| crystal | symmetry | functional | result |
|---|---|---|---|
| rhombohedral Ca1 In2 Mn1 Pt1 Sn1 Sr1 | R3m, No. 160 | ML-DFT (r2SCAN) | imaginary part of the dielectric constant due to interband transitions at 0.5 eV 28.6 |
| monoclinic H1 O5 S1 Sc1 | P2_1, No. 4 | ML-r²SCAN shifted to the HSE06 gap | estimated E_onset − E_g 0.083 eV |